formula  symmetry  functional  estimated electronic band gap [eV]
trigonal Zr$_{3}$NbMg$_{2}$C$_{2}$  P3m1, trigonal  ML-r2SCAN  0.0
orthorhombic Os$_{2}$AgB  Pmmn, orthorhombic  ML-r2SCAN  0.0
Tl2C2O4  Pbam  ML-r2SCAN+rVV10  2.7
hexagonal Mg$_{14}$GaSb  P$\bar{6}$m2, hexagonal  ML-r2SCAN  0.0